Machine-learning estimates, not calculations

cubic ZrB₁₂(100)/orthorhombic HfSi(210) was studied in surrogate r2SCAN+rVV10, where its work per unit area to separate the interface into two free surfaces equals 3.4 J/m2.

Within surrogate r2SCAN+rVV10, Fm-3m Pt(111) on Pm-3m YMg(111) is found to have a work per unit area to separate the interface into two free surfaces of 4.48 J/m2.

tetragonal NbRu(110)/tetragonal InBi(001) was studied in surrogate r2SCAN+rVV10, where its work per unit area to separate the interface into two free surfaces equals 2.14 J/m2.

K(110) on BaWO4(101) (scheelite structure) was studied in surrogate r2SCAN+rVV10 (remark: this method failed a lab check: a work of adhesion's change between two substrates), where its reversible work per unit area to separate the interface into two free surfaces equals 0.63 J/m2.

wolframite-type InNbO₄(010)/orthorhombic Ag₂BaSnS₄(001) was studied in surrogate r2SCAN+rVV10, where its work per unit area to separate the interface into two free surfaces equals 0.6 J/m2.

Within surrogate r2SCAN+rVV10, TiSi₂(111) (Fddd)/tetragonal LaOCl(001) (remark: this method failed a lab check: work of separation) is found to have a work per unit area to separate the interface into two free surfaces of 0.27 J/m2.

Within surrogate r2SCAN+rVV10, monoclinic AlNbO₄(110)/cubic PbS(110) is found to have a work per unit area to separate the interface into two free surfaces of 0.66 J/m2.

Within surrogate r2SCAN+rVV10, cubic NiMnSb(110)/monoclinic As₂Te₃(201) (remark: this method failed a lab check: work of separation) is found to have a work per unit area to separate the interface into two free surfaces of 1.15 J/m2.